According to ML-DFT (r2SCAN), the YIrSn₂ (100) surface (No. 63) has a surface energy per unit area of 1.08 J/m^2.
At the ML-DFT (r2SCAN) level, the Ta₄ZnGaC₂ (20-21) surface (No. 187) shows a surface energy per unit area of 2.31 J/m^2.
At the ML-r2SCAN+U level, the Y₁₅ScW₁₆O₄₈ (22-1) surface (No. 8) shows a surface energy per unit area of 1.65 J/m^2.
At the ML-DFT (r2SCAN) level, the (20-1) surface of Hf4As2O13 (C2) shows a surface energy per unit area of 0.96 J/m^2.
At the ML-DFT (r2SCAN) level, the (10-1) surface of Sc8Ni3 (C2/m) shows a surface energy per unit area of 1.41 J/m^2.
According to ML-DFT (r2SCAN), the (104) surface of Nb4Ga5 (P-4c2) has a surface energy per unit area of 1.78 J/m^2.
At the ML-r2SCAN+rVV10 level, the InPbMgSnV₄ (111) surface (No. 47) shows a surface energy per unit area of 1.43 J/m^2.
According to ML-r2SCAN+rVV10, the (02-1) surface of Bi4Sb2Pt3Se5S9 (P-1) has a surface energy per unit area of 0.46 J/m^2.
According to ML-r2SCAN+rVV10, the CsK₂Mg₂PaSe₆ (111) surface (No. 7) has a surface energy per unit area of 0.44 J/m^2.
According to ML-r2SCAN+rVV10, the Au₂GeSeS₂ (010) surface (No. 36) has a surface energy per unit area of 0.25 J/m^2.
According to ML-DFT (r2SCAN), the Ti₂Pd₂SnGe (001) surface (No. 6) has a surface energy per unit area of 1.74 J/m^2.
According to ML-r2SCAN+rVV10, the TaMn₈Nb₃Se₂₄ (40-1) surface (No. 12) has a surface energy per unit area of 0.30 J/m^2.